{"formula": "Bi7Ag6Al2P7", "sg": "R3m", "xc": "ML-r2SCAN", "remark": "without LO-TO splitting", "top zone-centre optical mode [1/cm]": 390}
{"formula": "hexagonal PdTe(10-10)/tetragonal NaMgAs(001) interface", "xc": "ML-r2SCAN+rVV10 with HSE06 band edges", "remark": "this method failed a lab check", "electron Schottky barrier [eV]": 1.5}
{"formula": "Ga0.4375In0.5625As/In0.5625Ga0.4375As0.9375Sb0.0625 grown on InP(001)", "xc": "ML-HSE06 + SOC", "remark": "this method failed a lab check", "valence-band edge of In0.5625Ga0.4375As above that of In0.5625Ga0.4375As0.9375Sb0.0625 [eV]": -0.1}
{"formula": "Zn4ScBa3", "sg": "P4/mmm", "case": "(203) face", "xc": "ML-r2SCAN", "WF [eV]": 2.6}
{"formula": "SnVO(PO4)", "sg": "P-1", "xc": "ML-r2SCAN+U and HSE06", "high-frequency relative permittivity": 4.1}
{"formula": "hexagonal YGa2(10-11)/rhombohedral Al2O3(0001) interface", "xc": "ML-r2SCAN+rVV10", "remark": "this method failed a lab check", "work of separation [J/m²]": 1.4}
{"formula": "RuFeCuO6", "sg": "Pc", "case": "(100) face", "xc": "ML-r2SCAN", "*H2O adsorption energy ΔE from r2SCAN [eV]": -0.8}
{"formula": "GaAs/Al0.75Ga0.25As0.625Sb0.375 grown on GaAs(001)", "xc": "ML-HSE06 + SOC", "remark": "this method failed a lab check", "conduction-band edge of Al0.75Ga0.25As0.625Sb0.375 above that of GaAs [eV]": 0.1}
{"formula": "LiLuC2O6", "sg": "R-3", "xc": "ML-r2SCAN", "hole effective mass mp* [mₑ]": 4}
{"formula": "AlCo5Fe2", "sg": "Pbam", "xc": "ML-r2SCAN", "G [GPa]": 87}
{"formula": "Sr6CaZrB6O18", "sg": "R-3", "case": "(01-12) face, from the bulk band edges", "xc": "ML-r2SCAN", "ionization energy [eV]": 6.2}
{"formula": "Mo2Cr3O12", "sg": "P6_3/mmc", "case": "(20-23) face", "xc": "ML-r2SCAN+U+rVV10", "surface formation energy [J/m²]": 0.9}